Rough figures, taken from calculations and perturbed at random.

In the case of CdS0.9375Te0.0625/Cd0.0625Mg0.9375S0.4375Te0.5625 on ZnTe(001), the valence band step from Cd₀.₀₆₂₅Mg₀.₉₃₇₅S₀.₄₃₇₅Te₀.₅₆₂₅ to CdS₀.₉₃₇₅Te₀.₀₆₂₅ from approximate HSE06+SOC is about -0.2 eV.
For the In₀.₁₂₅Al₀.₄₃₇₅Ga₀.₄₃₇₅N/InAlN (In fraction 0.25) interface, (10−10) orientation, at the in-plane lattice constant of GaN (remark: this method failed a lab check: barrier for holes), approximate HSE06+SOC gives the valence band step from In₀.₂₅Al₀.₇₅N to In₀.₁₂₅Al₀.₄₃₇₅Ga₀.₄₃₇₅N as -0.03 eV.
Here the valence band step from PbSnO₃ to Sr₀.₅Pb₀.₅HfO₃ for the Sr₀.₅Pb₀.₅HfO₃/PbSnO₃ interface, (001) orientation, at the in-plane lattice constant of PbSnO₃ is given by approximate dielectric-dependent hybrid+SOC as 0.47 eV.
When the GaAs/Al₀.₅₆₂₅Ga₀.₄₃₇₅P₀.₅₆₂₅Sb₀.₄₃₇₅ interface, (001) orientation, at the in-plane lattice constant of GaAs is treated with approximate HSE06+SOC, the valence band step from Al₀.₅₆₂₅Ga₀.₄₃₇₅P₀.₅₆₂₅Sb₀.₄₃₇₅ to GaAs is -0.2 eV.
The approximate dielectric-dependent hybrid+SOC data give the valence band step from β-Al₀.₅In₀.₂₅Ga₁.₂₅O₃ to β-AlIn₀.₂₅Ga₀.₇₅O₃ for the β-AlIn₀.₂₅Ga₀.₇₅O₃/β-Al₀.₅In₀.₂₅Ga₁.₂₅O₃ interface, (−201) orientation, at the in-plane lattice constant of β-Al₀.₅In₀.₂₅Ga₁.₂₅O₃ (remark: this method failed a lab check: barrier for holes) as about -0.21 eV.
The table lists the approximate dielectric-dependent hybrid+SOC valence band step from β-AlIn₀.₂₅Ga₀.₇₅O₃ to β-AlGaO₃ for the β-AlGaO₃/β-AlIn₀.₂₅Ga₀.₇₅O₃ interface, (010) orientation, at the in-plane lattice constant of β-AlGaO₃ (remark: this method failed a lab check: barrier for holes) as 0.15 eV.
If you need the valence band step from AlP₀.₉₃₇₅Sb₀.₀₆₂₅ to In₀.₀₆₂₅Ga₀.₉₃₇₅P for In0.0625Ga0.9375P/AlP0.9375Sb0.0625 on AlP(001), approximate HSE06+SOC gives about 0.45 eV.
The predicted valence band step from β-Al₀.₂₅Ga₁.₇₅O₃ to β-AlIn₀.₅Ga₀.₅O₃ for the β-AlIn₀.₅Ga₀.₅O₃/β-(Al₀.₁₂₅Ga₀.₈₇₅)₂O₃ interface, (010) orientation, at the in-plane lattice constant of β-Ga₂O₃ (remark: this method failed a lab check: barrier for holes), using approximate dielectric-dependent hybrid+SOC, is -0.04 eV.
The entry for the InP/In₀.₁₈₇₅Al₀.₆₈₇₅Ga₀.₁₂₅As interface, (001) orientation, at the in-plane lattice constant of InP records the approximate HSE06+SOC valence band step from In₀.₁₈₇₅Al₀.₆₈₇₅Ga₀.₁₂₅As to InP as about 0.0 eV.
Checked the approximate dielectric-dependent hybrid+SOC valence band step from KNbO₃ to K₀.₅Ag₀.₅NbO₃ for the K₀.₅Ag₀.₅NbO₃/KNbO₃ interface, (001) orientation, at the in-plane lattice constant of SrTiO₃ and got about 0.6 eV.
We report the approximate HSE06+SOC valence band step from Ge to Zn₀.₅Cd₀.₅S for the ZnCdS (Zn fraction 0.5)/Ge interface, (110) orientation, at the in-plane lattice constant of GaAs as -2.1 eV.
With the approximate HSE06+SOC functional, the valence band step from In₀.₈₁₂₅Ga₀.₁₈₇₅P to In₀.₆₂₅Al₀.₃₇₅As₀.₆₈₇₅P₀.₃₁₂₅ for the In₀.₆₂₅Al₀.₃₇₅As₀.₆₈₇₅P₀.₃₁₂₅/InGaP (In fraction 0.8125) interface, (001) orientation, at the in-plane lattice constant of InP works out to 0.11 eV.
Q: What is the approximate HSE06+SOC valence band step from In₀.₅₆₂₅Ga₀.₄₃₇₅Sb to Al₀.₆₂₅Ga₀.₃₇₅Sb for the AlGaSb (Al fraction 0.625)/InGaSb (In fraction 0.5625) interface, (110) orientation, at the in-plane lattice constant of In₀.₅₆₂₅Ga₀.₄₃₇₅Sb? A: -0.1 eV.
When the YScO₃/Ba₀.₅Ca₀.₅SnO₃ interface, (001) orientation, at the in-plane lattice constant of GdScO₃ is treated with approximate dielectric-dependent hybrid+SOC, the valence band step from Ba₀.₅Ca₀.₅SnO₃ to YScO₃ is 0.85 eV.
The entry for the ZnCdSe (Zn fraction 0.25)/Zn₀.₆₂₅Cd₀.₃₇₅Se₀.₆₈₇₅Te₀.₃₁₂₅ interface, (001) orientation, at the in-plane lattice constant of Hg₀.₁₈₇₅Mg₀.₈₁₂₅Se records the approximate HSE06+SOC valence band step from Zn₀.₆₂₅Cd₀.₃₇₅Se₀.₆₈₇₅Te₀.₃₁₂₅ to Zn₀.₂₅Cd₀.₇₅Se as about -0.4 eV.
For the In₀.₅Al₀.₅As₀.₆₂₅P₀.₃₇₅/In₀.₈₇₅Ga₀.₁₂₅As₀.₃₁₂₅P₀.₆₈₇₅ interface, (110) orientation, at the in-plane lattice constant of InP, the valence band step from In₀.₈₇₅Ga₀.₁₂₅As₀.₃₁₂₅P₀.₆₈₇₅ to In₀.₅Al₀.₅As₀.₆₂₅P₀.₃₇₅ expected from approximate HSE06+SOC is about -0.1 eV.
For InP/Al0.3125Ga0.6875As0.625Sb0.375 on InP(001), approximate HSE06+SOC gives the valence band step from Al₀.₃₁₂₅Ga₀.₆₈₇₅As₀.₆₂₅Sb₀.₃₇₅ to InP as -0.65 eV.
